Estimates, from a fitted model

compound | ML-estimated electrical resistivity [μΩ cm]
Bi2V: 135
GdSn1.54Ge0.46: 58
BaRb: 51
Ce5Ni4 (No. 62): 176
PrZn2: 80
ZrH1.9208F0.0392: 41.6
As2FeSn2 (No. 166): 158
P2SiV5: 98
C2CrTi3: 70
Hg2Ru2Zr7: 74
Pd6Tb3Zr5: 61
AlLi2: 21.0
Mn3Pd: 70
Cu12Ge16La11: 97
N2VZr4: 91
CoCsZn: 105